# Predictions of a model fitted to DFT (not first-principles results)

[ML-DFT-r2SCAN] Ca2Si (space group I4/mcm), Si and Ca on each other's sites, charge: 0: energy required to interchange two atoms on nearby lattice sites = 3.94 eV
[ML-DFT-HSE06] glassy gallium tantalum oxynitride (Ta/(Ga+Ta) = 0.26, N/(N+O) = 0.3) (remark: a learned potential made the glass): estimated E_g (with band tails) = 3.50 eV
[ML-DFT-r2SCAN] AuCo₂Sc₉Zn (space group Pm-3n, cubic): ω_p = 1.53 eV
[ML-DFT-PBEsol] MgSc3InCu2Ni3 (space group P-6c2): electrical resistivity at 300 K = 35.9 micro-ohm cm
[ML-DFT-r2SCAN] CeFeSn₃ (space group I4mm, tetragonal): ω_p = 2.51 eV
[ML-DD-RSH-CAM] Ca₂F₂Te (space group I4/mmm, tetragonal), F-site vacancy (VF) (remark: further charges may be stable): transition level ε(+/0) measured from the VBM = 1.79 eV
[ML-DFT-HSE06] amorphous Y51As41La8 oxynitride with 8% N (remark: a learned potential made the glass): estimated E_g (with band tails) = 4.40 eV
[ML-DFT-r2SCAN] amorphous Si51Y33Al16 oxide (remark: a learned potential made the glass): formation energy E_f = -3.25 eV per atom
[ML-r2SCAN on a learned potential's paths] FeB (space group Pnma), B migration by the interstitial mechanism, path: the easiest: migration barrier = 1.15 eV
[ML-DFT-r2SCAN] MgBe2(PO4)2 (space group R3): shear modulus = 58 GPa
[ML-DFT-r2SCAN] ScTi5Mo2C4N3 (space group Amm2): ΔH_f = -1.22 eV per atom
[ML-DD-RSH-CAM] BaO₆PdTe (space group P312, trigonal), Ti on the O site (TiO) (remark: further charges may be stable): transition level ε(0/−) measured from the VBM = 3.60 eV
[ML-DFT-r2SCAN] Pt₅Ga₃/β-Ga₂O₃(100) contact: interface energy E_int = 1.31 J/m^2
[ML-r2SCAN+rVV10 with HSE06 band edges] Y₃Ge₅(011)/RbErS₂(10-14), fit 2 (remark: this method failed a lab check; 4f levels left out): electron barrier height = 0.98 eV
[ML-DFT-r2SCAN] amorphous Al89La11 oxynitride with 27% N (remark: a learned potential made the glass): formation energy E_f = -2.63 eV per atom
[ML-DFT-HSE06] CaIn₂P₂ (space group P6₃/mmc, hexagonal), antisite Ca on the In sublattice (CaIn) (remark: further charges may be stable): transition level ε(+/0) measured from the VBM = 0.01 eV